Machine-learning estimates, not calculations

crystal	space group	case	theory	remark	result
monoclinic ZrO2	-	cobalt hopping between interstitial positions, triply positive	ML-estimated r2SCAN	-	migration barrier 3.45 eV
tetragonal HfSiO4	I4_1/amd, no. 141	In(Si)-V(O)	ML-predicted HSE06	shallow levels aren't counted	(2-/3-) charge transition level below the CBM 0.38 eV
zinc-blende InP	F-43m	Sn on In's site next to Zr on In's site	ML-HSE06	-	complex binding energy (positive = bound) for Sn(In)⁺ + Zr(In)⁺ ⇌ (Sn(In)–Zr(In))²⁺ -0.28 eV
4H-SiC	P63mc	Ga on C's site next to Pd on Si's site	ML-predicted HSE06	shallow levels aren't counted	(2+/+) charge transition level above the VBM 0.06 eV
bixbyite In2O3	Ia-3	Mg on In's site next to Se on O's site	ML-estimated HSE06	-	complex binding energy (positive = bound) for Mg(In)⁻ + Se(O)⁰ ⇌ (Mg(In)–Se(O))⁻ 0.24 eV
monoclinic HfO2	P2_1/c, no. 14	Mn(Hf)-Nb(Hf)	ML-HSE06	-	complex binding energy (positive = bound) for Mn(Hf)²⁻ + Nb(Hf)⁰ ⇌ (Mn(Hf)–Nb(Hf))²⁻ 0.21 eV
Si	Fd-3m	Zr migration by the vacancy mechanism, diamond-cubic, on Si's site, paired with a vacancy of Si, charge -1	estimated HSE06	-	migration barrier 2.37 eV
wurtzite AlN	P6_3mc, no. 186	Ti(Al)-Mn(i)	ML-HSE06	-	complex binding energy (positive = bound) for Ti(Al)⁻ + Mn(i)⁰ ⇌ (Ti(Al)–Mn(i))⁻ 1.01 eV
BN	F-43m	Fe on B's site next to Mg on B's site	ML-estimated HSE06	shallow levels aren't counted	(0/-) charge transition level above the VBM 1.78 eV
HfZrO4	Pc	Cd on Hf's site next to a vacancy of O, an ordered alloy	ML-predicted HSE06	-	complex binding energy (positive = bound) for EF at the CBM 0.76 eV
sapphire (Al2O3)	-	Fe(Al)-Cl(i)	ML-estimated HSE06	shallow levels aren't counted	(0/-) charge transition level above the VBM 4.24 eV
hexagonal La2O3	P-3m1, no. 164	C(La)-Cu(i)	ML-predicted HSE06	-	complex binding energy (positive = bound) for C(La)³⁻ + Cu(i)⁺ ⇌ (C(La)–Cu(i))²⁻ 2.11 eV
wurtzite GaN	P6_3mc, no. 186	Ti(Ga)-Zr(Ga)	ML-HSE06	-	complex binding energy (positive = bound) for Ti(Ga)⁰ + Zr(Ga)⁺ ⇌ (Ti(Ga)–Zr(Ga))⁺ 0.18 eV
beta-Ga2O3	-	V(Ga)-Na(i)	ML-predicted HSE06	shallow levels aren't counted	(-/2-) charge transition level above the VBM 1.73 eV
MoS2	P63/mmc	Sr migration by the interstitial mechanism, bulk 2H, charge +2	ML-estimated r2SCAN	-	migration barrier 1.49 eV
orthorhombic Si2N2O	Cmc2_1, no. 36	In(Si)-V(N)	ML-estimated HSE06	-	complex binding energy (positive = bound) for In(Si)⁻ + V(N)⁰ ⇌ (In(Si)–V(N))⁻ 1.55 eV
rutile GeO2	P42/mnm	As on Ge's site next to Fe on Ge's site	ML-predicted HSE06	shallow levels aren't counted	(+/0) charge transition level above the VBM 0.97 eV
rhombohedral LaAlO3	R-3c	F on O's site next to Ge on La's site	surrogate HSE06	shallow levels aren't counted	(2+/0) charge transition level above the VBM 3.41 eV
cubic CaF2	Fm-3m, no. 225	As(Ca)-Mn(Ca)	estimated HSE06	shallow levels aren't counted	(-/2-) charge transition level below the CBM 2.63 eV
β-Si3N4	-	Li(Si)-Na(Si)	ML-HSE06	-	complex binding energy (positive = bound) for neutral pair from neutral constituents 2.56 eV
α-Ge	-	Bi(Ge)-C(i)	ML-HSE06	-	complex binding energy (positive = bound) for neutral pair from neutral constituents 0.69 eV
bulk 2H-WS2	-	chromium hopping between interstitial positions, net charge 0	ML-estimated r2SCAN	-	migration barrier 1.09 eV
InGaZnO4	P2/m	Mg on In's site next to Sb on In's site, an ordered alloy	estimated HSE06	-	complex binding energy (positive = bound) for Mg(In)⁻ + Sb(In)²⁺ ⇌ (Mg(In)–Sb(In))⁺ 0.73 eV